Estimated by a model fitted to DFT

Q: What does estimated HSE06 give for a nearest-neighbor pair of interstitial O and Si substituting for O in monoclinic HfO2?
A: The neutral-state association energy is 4.32 eV.

Task: estimate the ML-estimated HSE06 result for Li on the Al site paired with substitutional Mg on the Al sublattice in α-Al2O3 (remark: shallow levels aren't counted).
Answer: thermodynamic charge transition level (-2/-3) from the valence band 2.32 eV

Q: What does ML-predicted HSE06 give for a fluorine interstitial next to a manganese interstitial in diamond cubic Si (space group Fd-3m) (remark: shallow levels aren't counted)?
A: The +1/0 level, VBM-referenced is 0.61 eV.

Task: estimate the ML-predicted HSE06 result for Na on the Si site paired with Sn on the Si site in β-Si3N4.
Answer: binding energy of the -3 complex 0.02 eV

Task: estimate the estimated HSE06 result for the nearest-neighbour pair of the Nb_Zr substitutional defect and P occupying one O site in monoclinic ZrO2.
Answer: association energy for Nb_Zr(-1) + P_O(-1) → Nb_Zr–P_O(-2) 0.18 eV

Task: estimate the ML-HSE06 result for B on the C site paired with substitutional Si on the C sublattice in C (space group Fd-3m) (remark: shallow levels aren't counted).
Answer: energy of the 0/-1 transition above the valence band top 1.66 eV

Task: estimate the surrogate r2SCAN result for Cd_C–V_C pair in charge state -4 in 4H-SiC.
Answer: migration enthalpy 4.2 eV

Q: What does surrogate HSE06 give for the Ti_Ge-Ni_i complex in tetragonal GeO2?
A: The binding energy (positive if they attract) (Fermi level at mid-gap) is 0.1 eV.

Q: What does estimated HSE06 give for substitutional Hf on the Zn site as a nearest neighbour of Sc occupying one Zn site in wurtzite ZnO?
A: The binding energy (positive if they attract) (between neutral defects) is -0.84 eV.

Task: estimate the ML-predicted HSE06 result for one Cu atom in an interstitial position immediately neighbouring N occupying one S site in 2H-WS2.
Answer: binding energy in the neutral charge state 2.28 eV

Q: What does ML-predicted HSE06 give for a Fe atom occupying a Ga site next to an extra, interstitial Co atom in β-Ga2O3 (remark: shallow levels aren't counted)?
A: The transition level above valence band (+1/0) is 3.23 eV.

Task: estimate the surrogate HSE06 result for a complex of F at an interstitial site and the C-on-Ga substitution at nearest-neighbour separation in wurtzite GaN (space group P63mc).
Answer: neutral-state association energy 4.01 eV

Q: What does ML-estimated HSE06 give for interstitial K immediately neighbouring one H atom in an interstitial position in HfZrO4 (space group Pc) (an ordered alloy)?
A: The binding energy (positive if they attract) (H_i(-1) + K_i(0) → H_i–K_i(-1)) is 0.38 eV.

Task: estimate the ML-estimated r2SCAN result for La interstitial [+3] in ZnS (zinc-blende).
Answer: migration barrier 1.47 eV

Q: What does ML-r2SCAN give for vacancy-mediated Y_Sn (V_Sn partner) with charge -5 in rutile SnO2?
A: The migration enthalpy is 2.78 eV.

Task: estimate the ML-predicted HSE06 result for O-site N with an adjacent O vacancy in charge state +3 in hafnon, HfSiO4.
Answer: diffusion barrier 2.32 eV

Q: What does ML-estimated HSE06 give for Sn on Zn's site next to interstitial Cr in zinc-blende ZnTe?
A: The binding energy with pair and constituents neutral is 0.34 eV.

Q: What does ML-HSE06 give for the As_O substitutional defect and N on the O sublattice side by side in alpha-quartz SiO2 (space group P3221)?
A: The binding energy (positive if they attract) (As_O(+1) + N_O(0) → As_O–N_O(+1)) is 2.37 eV.

Task: estimate the surrogate HSE06 result for the Ag_Al substitutional defect adjacent to one Te atom in place of a host N atom in wurtzite AlN (space group P63mc).
Answer: E_B (neutral) 6.02 eV

Task: estimate the ML-HSE06 result for the Te_O-Cl_i complex in anatase TiO2.
Answer: charge-neutral pair binding energy 0.27 eV

Q: What does ML-r2SCAN give for interstitial Cl carrying total charge +1 in MgO (space group Fm-3m) (rock-salt)?
A: The migration enthalpy is 1.16 eV.